Learned estimates of DFT results for real and hypothetical materials:

Crystal  Functional  Remark  Electron barrier [eV]
single-layer HfSe2 on an Ir(110) electrode  ML-r2SCAN+rVV10 with HSE06 band edges  this method failed a lab check  0.42
single-layer α-In2Se3 (octahedral In down) on a Cu(100) electrode  ML-r2SCAN+rVV10 with HSE06 band edges  this method failed a lab check  -0.44
single-layer TiS3 on an Al(110) electrode  ML-r2SCAN+rVV10 with HSE06 band edges  this method failed a lab check  0.12
single-layer WSSe (Se side down) on a Tl(10-10) electrode  ML-r2SCAN+rVV10 with HSE06 band edges  this method failed a lab check  0.59
single-layer WSi2N4 on a Cu(111) electrode  ML-r2SCAN+rVV10 with HSE06 band edges  this method failed a lab check  1.23
single-layer WSSe (Se side down) on a Ni(100) electrode  ML-r2SCAN+rVV10 with HSE06 band edges  this method failed a lab check  0.98
monolayer GeS on RuO2(110)  ML-r2SCAN+rVV10 with HSE06 band edges  this method failed a lab check  1.50
single-layer PdSe2 on a CoSi2(111) electrode  ML-r2SCAN+rVV10 with HSE06 band edges  this method failed a lab check  1.02
monolayer GaS on Ag(100)  ML-r2SCAN+rVV10 with HSE06 band edges  this method failed a lab check  0.45
single-layer α-In2Se3 (tetrahedral In down) on a Bi(01-12) electrode  ML-r2SCAN+rVV10 with HSE06 band edges  this method failed a lab check  0.29
single-layer WSSe (S side down) on a Co(0001) electrode  ML-r2SCAN+rVV10 with HSE06 band edges  this method failed a lab check  0.58
single-layer MoSe2 on an In(101) electrode  ML-r2SCAN+rVV10 with HSE06 band edges  this method failed a lab check  0.41